Approximate values from a learned model for known or invented materials (not simulated directly)

With ML-r2SCAN meta-GGA, we obtain for the (100) ScTaON₂ surface (C2/c, monoclinic) a surface energy σ of 1.3 J m⁻².

With ML-r2SCAN meta-GGA, we obtain for a (115) slab of Fe-Pt-Al compound FePt₂Al (P4/mmm, tetragonal) a surface energy σ of 1.8 J m⁻².

Calculations on a (101̄0) slab of Co-Ir compound CoIr₃ (P6̄m2, hexagonal) with ML-DFT-LDA yield a surface energy σ of 2.9 J m⁻².

Calculations on a (112̄0) slab of silver magnesium oxide Ag₄Mg₄O₁₃ (R3̄m, rhombohedral) with ML-r2SCAN meta-GGA yield a surface energy σ of 0.9 J m⁻².

Calculations on a (001) slab of ruthenium molybdenum germanide Ru₂MoGe (I4/mmm, tetragonal) with ML-r2SCAN meta-GGA yield a surface energy σ of 2.1 J m⁻².

With ML-r2SCAN meta-GGA, we obtain for a (010) slab of strontium bismuth nitride Sr₃BiN (C222, orthorhombic) a surface energy σ of 0.6 J m⁻².

With ML-DFT-LDA, we obtain for the (111) PbTi₂As₂O surface (P4/mmm, tetragonal) a surface energy σ of 0.7 J m⁻².

With ML-r2SCAN meta-GGA, we obtain for a (001) slab of Ta-Mo-Ir compound Ta₅Mo₄Ir (P4/mmm, tetragonal) a surface energy σ of 2.8 J m⁻².